Surrogate-model predictions

Compound; Functional; Remark; Work of separation (WoS) [J m⁻²]
Zr3Si(100) on SrTiO3(100); surrogate r2SCAN+rVV10; this method failed a lab check: work of separation; 2.9
P21/c Pd7Se2(001) on Ibam Ti6Ge5(010); surrogate r2SCAN+rVV10; -; 3.6
HfC(100) on trigonal La2O3(0001); surrogate r2SCAN+rVV10; this method failed a lab check: work of separation; 1.4
Pnma Ni2Si(101) on P63/mcm Ti5Si3(10-11); surrogate r2SCAN+rVV10; -; 4.2
Ag(100) on AlGaAs2(112) [zincblende (110)]; surrogate r2SCAN+rVV10; this method failed a lab check: work of separation; 1.2
P63/mmc TiSe(10-10) on Pm-3m SrMg(100); surrogate r2SCAN+rVV10; -; 1.3
Fm-3m Pt(100) on F-43m BeTe(111)B; surrogate r2SCAN+rVV10; this method failed a lab check: work of separation; 2.4
WN(10-10) on NaErS2(0001); surrogate r2SCAN+rVV10; this method failed a lab check: work of separation; 0.4
NaInSe2(10-11) on Ac2O3(01-11); surrogate r2SCAN+rVV10; -; 1.1
ZrSi(001) on Al(100); surrogate r2SCAN+rVV10; -; 2.3